Approximate values from a learned model for materials that may not exist

With ML-r2SCAN+rVV10 and r2SCAN, we obtain for In1 Rb3 Se3 [C2/m, monoclinic] a polaron effective mass m*_p (electron) of 0.5 m_0.

Calculations on LiBeP [P63mc] with ML-r2SCAN+rVV10 and r2SCAN yield a polaron effective mass m*_p (electron) of 0.39 m_0.

With ML-r2SCAN+rVV10 and r2SCAN, we obtain for Al3 Sb1 Se6 [P2_1/m, monoclinic] a polaron effective mass m*_p (electron) of 1.1 m_0.

With ML-r2SCAN+rVV10 and r2SCAN, we obtain for Ba2Cr3FeSe2O6 [I4/m] a polaron effective mass m*_p (electron) of 4 m_0.

Calculations on Ba1 P2 S7 Zn1 [P-1, triclinic] with ML-r²SCAN yield a polaron effective mass m*_p (electron) of 2.5 m_0.

Calculations on Y6O8Te [R-3] with ML-r²SCAN yield a polaron effective mass m*_p (electron) of 1.8 m_0.

Calculations on In1 Mg1 N1 S1 [P-1, triclinic] with ML-r²SCAN yield a polaron effective mass m*_p (electron) of 0.23 m_0.

With ML-r²SCAN, we obtain for Ba1 Pr2 S4 [P1, triclinic] a polaron effective mass m*_p (electron) of 0.9 m_0.

With ML-r²SCAN, we obtain for Ag4 Nb1 O12 Ta3 [R3, rhombohedral] a polaron effective mass m*_p (electron) of 1.2 m_0.

Calculations on Hf1 In2 O6 Zn1 [I-4m2, tetragonal] with ML-r²SCAN yield a polaron effective mass m*_p (electron) of 0.39 m_0.

Calculations on Br1 Rb5 Te2 [I4/mcm, tetragonal] with ML-r2SCAN+rVV10 and r2SCAN yield a polaron effective mass m*_p (electron) of 0.5 m_0.

Calculations on KRhP2O7 [P21/c] with ML-r²SCAN yield a polaron effective mass m*_p (electron) of 6 m_0.

With ML-r²SCAN, we obtain for Ge5 O14 Sr3 Zn1 [P321, trigonal] a polaron effective mass m*_p (electron) of 0.6 m_0.

With ML-r²SCAN, we obtain for Cu2 F6 Mg1 [P4_2/mnm, tetragonal] a polaron effective mass m*_p (electron) of 10 m_0.

Calculations on Hf2 K3 Na1 S6 [C2/m, monoclinic] with ML-r²SCAN yield a polaron effective mass m*_p (electron) of 1.5 m_0.

Calculations on Cl1 I3 Pb3 Se1 [P2_1/m, monoclinic] with ML-r2SCAN+rVV10 and r2SCAN yield a polaron effective mass m*_p (electron) of 0.7 m_0.

Calculations on Ca2 Cd1 Sb2 [Cmc2_1, orthorhombic] with ML-r2SCAN+rVV10 and r2SCAN yield a polaron effective mass m*_p (electron) of 0.38 m_0.

With ML-r²SCAN, we obtain for Sc2Te3 (scandium(III) telluride) [R-3m, rhombohedral] a polaron effective mass m*_p (electron) of 0.8 m_0.

Calculations on Ba1 Cu1 La1 Se2 Te1 [Cmcm, orthorhombic] with ML-r2SCAN+rVV10 and r2SCAN yield a polaron effective mass m*_p (electron) of 1.0 m_0.

Calculations on KZnP3O9 [P-6c2] with ML-r²SCAN yield a polaron effective mass m*_p (electron) of 0.9 m_0.

With ML-r2SCAN+rVV10 and r2SCAN, we obtain for WMo3Se2S6 [P-6m2] a polaron effective mass m*_p (electron) of 0.6 m_0.

Calculations on C2 F1 O2 Rb1 [P-1, triclinic] with ML-r²SCAN yield a polaron effective mass m*_p (electron) of 14 m_0.

With ML-r2SCAN+rVV10 and r2SCAN, we obtain for Au1 Br1 S1 [P2_1/c, monoclinic] a polaron effective mass m*_p (electron) of 0.8 m_0.

With ML-r²SCAN, we obtain for N8 Na16 Nb2 O1 [R-3, rhombohedral] a polaron effective mass m*_p (electron) of 0.6 m_0.

Calculations on Ag1 Ga1 S5 Sc2 [Cmc2_1, orthorhombic] with ML-r²SCAN yield a polaron effective mass m*_p (electron) of 1.5 m_0.

With ML-r²SCAN, we obtain for Hg2 Mg4 O12 Ti3 [P-1, triclinic] a polaron effective mass m*_p (electron) of 1.6 m_0.

Calculations on Cu1 Lu1 O2 [R-3m, rhombohedral] with ML-r²SCAN yield a polaron effective mass m*_p (electron) of 0.8 m_0.

Calculations on Be2 Ge1 P4 Sn1 [I-4, tetragonal] with ML-r²SCAN yield a polaron effective mass m*_p (electron) of 0.37 m_0.

With ML-r2SCAN+rVV10 and r2SCAN, we obtain for Ag2 Hg1 S3 Sn1 Te1 [Cm, monoclinic] a polaron effective mass m*_p (electron) of 0.08 m_0.

With ML-r²SCAN, we obtain for Cu1 Se2 Y1 [P-42_1m, tetragonal] a polaron effective mass m*_p (electron) of 0.5 m_0.

With ML-r2SCAN+U, we obtain for Ho1 Li1 O8 W3 [P3m1, trigonal] a polaron effective mass m*_p (electron) of 8 m_0.

Calculations on Au1 Ge1 La1 Se2 Te1 [Cm, monoclinic] with ML-r2SCAN+rVV10 and r2SCAN yield a polaron effective mass m*_p (electron) of 0.5 m_0.